# Machine-learning estimates for known or invented materials

crystalline WAlC2/a-HfSiO4 by ML-r2SCAN (remark: a learned potential made the glass; this method failed a lab check) -> effective workfunction Φ_eff 4.5 eV
Ir3Pt/a-HfSiO4, interfacial oxygen 2 nm⁻² by ML-r2SCAN (remark: a learned potential made the glass; this method failed a lab check) -> effective workfunction Φ_eff 5.6 eV
Pd3Mg on amorphous Al2O3 by ML-r2SCAN (remark: a learned potential made the glass; this method failed a lab check) -> effective workfunction Φ_eff 4.5 eV
Pd3Ti/a-HfO2 by ML-r2SCAN (remark: a learned potential made the glass; this method failed a lab check) -> effective workfunction Φ_eff 4.2 eV
GaNi on amorphous ZrO2 with 7 O/nm² between them by ML-r2SCAN (remark: a learned potential made the glass; this method failed a lab check) -> effective workfunction Φ_eff 4.7 eV
Sr3Re/a-Al2O3 by ML-r2SCAN (remark: a learned potential made the glass; this method failed a lab check) -> effective workfunction Φ_eff 3.3 eV
Os3Lu/a-Al2O3 by ML-r2SCAN (remark: a learned potential made the glass; this method failed a lab check) -> effective workfunction Φ_eff 3.7 eV
TaSi3 on amorphous SiO2 by ML-r2SCAN (remark: a learned potential made the glass; this method failed a lab check) -> effective workfunction Φ_eff 4.4 eV
crystalline Ta3Zn/a-ZrO2, interfacial oxygen 4.5 nm⁻² by ML-r2SCAN (remark: a learned potential made the glass; this method failed a lab check) -> effective workfunction Φ_eff 3.8 eV
CaAl on amorphous ZrO2 by ML-r2SCAN (remark: a learned potential made the glass; this method failed a lab check) -> effective workfunction Φ_eff 3.5 eV
crystalline MoSn/a-ZrO2 by ML-r2SCAN (remark: a learned potential made the glass; this method failed a lab check) -> effective workfunction Φ_eff 4.2 eV
WPb/a-SiO2 by ML-r2SCAN (remark: a learned potential made the glass; this method failed a lab check) -> effective workfunction Φ_eff 4.0 eV
HfPt/a-HfSiO4 by ML-r2SCAN (remark: a learned potential made the glass; this method failed a lab check) -> effective workfunction Φ_eff 4.1 eV
FeTc on amorphous Al2O3 by ML-r2SCAN (remark: a learned potential made the glass; this method failed a lab check) -> effective workfunction Φ_eff 4.3 eV
Hf3Ta/a-Al2O3 by ML-r2SCAN (remark: a learned potential made the glass; this method failed a lab check) -> effective workfunction Φ_eff 3.7 eV
GeW/a-Al2O3 by ML-r2SCAN (remark: a learned potential made the glass; this method failed a lab check) -> effective workfunction Φ_eff 4.4 eV